Si0.625Ge0.375/Si0.96875Ge0.03125 on Si0.25Ge0.75(001) was studied in ML-HSE06 + SOC (remark: this method failed a lab check), where its conduction band offset (Si0.96875Ge0.03125 relative to Si0.625Ge0.375) equals -0.30 eV. InAs/In0.4375Al0.1875Ga0.375As on GaAs0.0625Sb0.9375(001) was studied in ML-HSE06 + SOC (remark: this method failed a lab check), where its conduction band offset (In0.4375Al0.1875Ga0.375As relative to InAs) equals 0.29 eV. Within ML-HSE06 + SOC, the AlPSb (Sb fraction 0.125)/SiGe (Ge fraction 0.4375) heterojunction, (001) orientation, at the in-plane lattice constant of Ge0.9Sn0.1 (remark: this method failed a lab check) is found to have a conduction band offset (Si0.5625Ge0.4375 relative to AlP0.875Sb0.125) of -0.09 eV. Within ML-HSE06 + SOC, the InGaAs (In fraction 0.5625)/Hg0.3125Cd0.5625Mg0.125S heterojunction, (001) orientation, at the in-plane lattice constant of GaAs (remark: this method failed a lab check) is found to have a conduction band offset (Hg0.3125Cd0.5625Mg0.125S relative to In0.5625Ga0.4375As) of -0.32 eV. the Si0.6875Ge0.1875Sn0.125/GeSn (Sn fraction 0.03125) heterojunction, (001) orientation, at the in-plane lattice constant of Si was studied in ML-HSE06 + SOC (remark: this method failed a lab check), where its conduction band offset (Ge0.96875Sn0.03125 relative to Si0.6875Ge0.1875Sn0.125) equals 0.32 eV. the AlAsSb (Sb fraction 0.125)/In0.0625Al0.125Ga0.8125As heterojunction, (001) orientation, at the in-plane lattice constant of GaAs0.625P0.375 was studied in ML-HSE06 + SOC (remark: this method failed a lab check), where its conduction band offset (In0.0625Al0.125Ga0.8125As relative to AlAs0.875Sb0.125) equals 0.19 eV. the GaAs/AlGaP (Al fraction 0.125) heterojunction, (001) orientation, at the in-plane lattice constant of GaAs was studied in ML-HSE06 + SOC (remark: this method failed a lab check), where its conduction band offset (Al0.125Ga0.875P relative to GaAs) equals 0.00 eV. Within ML-HSE06 + SOC, the InAlAs (In fraction 0.125)/GaPSb (Sb fraction 0.625) heterojunction, (001) orientation, at the in-plane lattice constant of InP (remark: this method failed a lab check) is found to have a conduction band offset (GaP0.375Sb0.625 relative to In0.125Al0.875As) of 0.04 eV.